Surrogate-model predictions

face-centered cubic Th(111) on rhombohedral CuAlO2(01-12) was studied in surrogate r2SCAN+rVV10 (remark: this method failed a lab check: work of separation), where its ideal work of separation (W_sep) equals 1.8 J m⁻². Within surrogate r2SCAN+rVV10, tetragonal MoO2(001) on CsCl-type TiTc(100) is found to have an ideal work of separation (W_sep) of 3.4 J m⁻². Within surrogate r2SCAN+rVV10, Im-3m Cs(110) on P6/mmm LaGa2(10-12) is found to have an ideal work of separation (W_sep) of 0.8 J m⁻². hexagonal GaN(0001)A on hexagonal MoTe2(0001) was studied in surrogate r2SCAN+rVV10, where its ideal work of separation (W_sep) equals 0.5 J m⁻².